Estimated by a model fitted to DFT

- tetragonal WB(001)/body-centered tetragonal In(110) interface: ML-r2SCAN+rVV10 work of separation W_sep 1.87 J m-2
- hexagonal Hf₂S(0001)/orthorhombic CrB(111) interface: ML-r2SCAN+rVV10 work of separation W_sep 4.61 J m-2
- tetragonal SrNb₄O₆(001)/trigonal MgBe₂N₂(101̄1) interface: ML-r2SCAN+rVV10 (remark: this method failed a lab check: work of separation) work of separation W_sep 1.14 J m-2
- I4/mcm Mo5Si3(100) on Fm-3m Co(100): ML-r2SCAN+rVV10 work of separation W_sep 4.85 J m-2
- trigonal BaMg₂As₂(0001)/cubic GaP(111)B interface: ML-r2SCAN+rVV10 work of separation W_sep 1.41 J m-2
- tetragonal PrOI(001)/cubic OsSi(100) interface: ML-r2SCAN+rVV10 work of separation W_sep 0.59 J m-2
- rhombohedral IrF₃(011̄2)/trigonal SiO₂(101̄0) interface: ML-r2SCAN+rVV10 work of separation W_sep 3.5 J m-2
- Re(0001) on top of TiO₂(100) (rutile type): ML-r2SCAN+rVV10 (remark: this method failed a lab check: a work of adhesion's change between two substrates) work of separation W_sep 1.37 J m-2
- hexagonal Mo₂GaC(101̄0)/cubic NiAl(110) interface: ML-r2SCAN+rVV10 work of separation W_sep 2.14 J m-2
- hexagonal Ti₂InN(0001)/cubic Laves phase HfMo₂(100) interface: ML-r2SCAN+rVV10 work of separation W_sep 4.48 J m-2
- I41/amd Sn(100) on P4/nmm PrSF(001): ML-r2SCAN+rVV10 (remark: this method failed a lab check: work of separation) work of separation W_sep 0.56 J m-2
- rhombohedral PtTe(0001)/CsCl-type NdCd(111) interface: ML-r2SCAN+rVV10 work of separation W_sep 1.92 J m-2
- Sr(111) on top of MnP-structured PdSi(011): ML-r2SCAN+rVV10 (remark: this method has passed no lab check, and failed one on pairs that react) work of separation W_sep 2.32 J m-2
- I4/mmm MoSi2(110) on I4122 CdAs2(100): ML-r2SCAN+rVV10 (remark: this method failed a lab check: work of separation) work of separation W_sep 1.53 J m-2
- orthorhombic CrB(010)/orthorhombic Ta₅B₆(010) interface: ML-r2SCAN+rVV10 work of separation W_sep 6.05 J m-2
- Pmmn RuB2(100) on P63/mcm Zr5Al3C(10-11): ML-r2SCAN+rVV10 work of separation W_sep 4.19 J m-2